Calculated results with some random noise added

[approximate HSE06] monoclinic HfO2 [P21/c], O-site vacancy next to a Si atom occupying a Hf lattice site (V_{O}–Si_{Hf}): transition level above valence band (+2/0) = 4.07 eV
[approximate HSE06] 4H-SiC, S atom occupying a C lattice site next to a B atom occupying a C lattice site (S_{C}–B_{C}): binding energy (positive if they attract) (between neutral defects) = 3.36 eV